Calculated results with some random noise added

approximate HSE06 gives a single Si atom replacing B and the B vacancy on neighbouring sites in cubic BAs a binding energy (positive if they attract) (between neutral defects) of 1.88 eV.
approximate HSE06 gives a nearest-neighbor pair of a F_i interstitial and a C interstitial in 4H-SiC [P63mc] a ε(-2/-3) − E_V of 2.63 eV.
approximate HSE06 predicts that Al at a B site paired with Si on the B site in bulk hexagonal BN has a ε(+1/0) above the valence band maximum of 3.9 eV.
approximate HSE06 gives a complex of N replacing an O atom and a vacancy on the O site in hexagonal La2O3 (remark: a level of N_O–v_O may be missing) a E(+1/0) − E_VBM of 3.44 eV.